Machine-learning estimates for possibly hypothetical materials (not simulated directly)

compound & symmetry & case & theory & remark & result \\
\hline
SO3 & P-1 & Nb-on-S substitution & an ML model of the study of a defect (r²SCAN, against HSE06's band edges) & further charges may be stable & defect's formation energy in mid-gap, under the growth that favours it 2.7 eV \\
ordered Sn0.5Ge0.5O2 & Cmmm & Al-on-Ge substitution & an ML model of the study of a defect (r²SCAN, against HSE06's band edges, with one trapped carrier's self-interaction removed) & further charges may be stable & defect's formation energy in mid-gap, under the growth that favours it 1.0 eV \\
CdSbSe2Cl & Pnma & Sn-on-Sb substitution, under the most favorable growth conditions for the defect & ML-r²SCAN with HSE06 band edges & further charges may be stable & formation energy with Fermi level in mid gap 0.3 eV \\
Ag2CdSiSe2S2 & C2 & As-on-Se substitution & an ML model of the study of a defect (r²SCAN, against HSE06's band edges) & further charges may be stable & defect's formation energy in mid-gap, under the growth that favours it 0.9 eV \\
MgGeO3 & Pnma & F-on-O substitution & an ML model of the study of a defect (r²SCAN, against HSE06's band edges) & further charges may be stable & defect's formation energy in mid-gap, under the growth that favours it 0.0 eV \\
Bi2P4O13 & C2/c & N on O's site, in the growth that favours it most & ML-r²SCAN with HSE06 band edges & further charges may be stable & formation energy with Fermi level in mid gap 1.1 eV \\
AgHg2AlSe4 & I-42m & Al vacancy, in the growth that favours it most & ML-r²SCAN with HSE06 band edges & further charges may be stable & formation energy with Fermi level in mid gap 1.5 eV \\
LiCaInN2 & P21/c & interstitial Ca, in the growth that favours it most & ML-r²SCAN with HSE06 band edges & further charges may be stable & formation energy with Fermi level in mid gap 3.3 eV \\
BaSr4Au2O8 & I4/mmm & N-on-O substitution, under the most favorable growth conditions for the defect & ML-r²SCAN with HSE06 band edges & further charges may be stable & formation energy with Fermi level in mid gap 4.6 eV \\
Ca2Ge3O8 & C2/m & In-on-Ca substitution, under the most favorable growth conditions for the defect & ML-r²SCAN with HSE06 band edges & further charges may be stable & formation energy with Fermi level in mid gap -0.1 eV \\
HgCd2Te3 & Cmc21 & Li-on-Hg substitution, under the most favorable growth conditions for the defect & ML-r²SCAN+rVV10 with HSE06 band edges & further charges may be stable & formation energy with Fermi level in mid gap 0.2 eV \\
BiScS3 & R3c & antisite S on the Sc sublattice & an ML model of the study of a defect (r²SCAN, against HSE06's band edges) & further charges may be stable & defect's formation energy in mid-gap, under the growth that favours it 1.4 eV \\